Properties predicted by machine learning for known or invented materials (not simulated directly).

* monolayer WSe2 on a PtTe electrode: ML-r2SCAN+rVV10 energy per unit area to separate the interface into unrelaxed slabs 0.33 J m⁻²
* monolayer BiOI on a NbN(100) electrode: ML-r2SCAN+rVV10 energy per unit area to separate the interface into unrelaxed slabs 0.69 J m⁻²
* Mg(N3)2·6H2O(011) surface (space group Fmmm, #69), from the bulk band edges: ML-r2SCAN meta-GGA ionisation energy 6.23 eV
* barium sodium neptunium oxide (Ba3NaNp2O9) (space group P-3m1, #164): ML-r2SCAN meta-GGA CBM effective mass 19.4 mₑ
* RbSiH3S (space group P2_1/c, #14): ML-HSE06 hybrid DFT enthalpy of formation -0.49 eV per atom
* MnNiZn2 intermetallic (space group P2_1/m, #11): ML-r2SCAN meta-GGA shear modulus μ 51 GPa
* Na(110)/HfC(001) interface: ML-r2SCAN+rVV10 (remark: this method failed a lab check) interfacial work of separation 0.93 J m⁻²
* Fe (space group Fm-3m, #225), tin dissolved at low concentration: ML-r2SCAN meta-GGA solution enthalpy referenced to the pure solute element 0.82 eV